Calculated results with some random noise added

BeO, S_int, q = +2, wurtzite / approximate r2SCAN / long-range migration barrier (along [1 1 0]): 0.88 eV
diamond (C), single As atom replacing C paired with substitutional Mg on the C site at nearest-neighbour distance / approximate HSE06 / reaction energy gain for As_C(+1) + Mg_C(-1) → As_C–Mg_C(0): 2.76 eV
α-quartz SiO2, substitutional boron on the silicon sublattice next to nitrogen substituting for oxygen / approximate HSE06 (remark: B_Si–N_O(+2) has rearranged away from the named sites; the host may rearrange around B_Si–N_O(+2)) / fixed-charge binding energy (q = +2): 2.64 eV
crystalline InGaZnO4, with Ga and Zn ordered in rows, lithium in place of one zinc atom paired with zinc in place of one gallium atom / approximate HSE06 / binding energy (positive if they attract) (between neutral defects): -0.03 eV
InP [F-43m], Cl migration by the interstitial mechanism, zinc-blende, charge +1 / approximate HSE06 / diffusion barrier (in all three dimensions): 0.95 eV
garnet Y3Al5O12, interstitial Ge atoms in charge state +4 / approximate r2SCAN (remark: r2SCAN's barrier changed by -0.59 eV from the smaller supercell to the larger, so it may not be converged in the cell's size; In r2SCAN a form with the displaced host atom further from the guest, or the host further rearranged, lies up to 0.6 eV below the lowest compact form) / migration energy (in all three dimensions): 1.6 eV
GaN, Zr on interstitial sites in the +4 charge state, wurtzite / approximate r2SCAN (remark: In r2SCAN a form with the displaced host atom further from the guest, or the host further rearranged, lies up to 0.2 eV below the lowest compact form) / activation energy for migration (within the (0 0 1) plane): 1.48 eV
B4 ZnO, V_Zn vacancy beside lithium replacing a zinc atom / approximate HSE06 (remark: a level of Li_Zn(0) may be missing; Li_Zn probably holds its hole too weakly here) / binding energy, neutral complex from neutral partners: 1.2 eV
CaF2 [Fm-3m], interstitial K diffusion, fluorite-type, charge +1 / approximate r2SCAN / rate-limiting migration barrier (in all three dimensions): 2 eV
AlAs [F-43m], vanadium migration by the interstitial mechanism, zinc-blende, charge +2, unpaired electrons: 3 / approximate r2SCAN meta-GGA / 3D migration barrier: 1.84 eV
4H-SiC, N_Si–V_Si pair in the -2 charge state, unpaired electrons: 1 / approximate r2SCAN / migration barrier (within the (0 0 1) plane): 5.45 eV
monoclinic HfO2, La on Hf's site next to La on Hf's site / approximate HSE06 (remark: the host may rearrange around La_Hf–La_Hf(0)) / binding energy (positive if they attract) (between neutral defects): 0.42 eV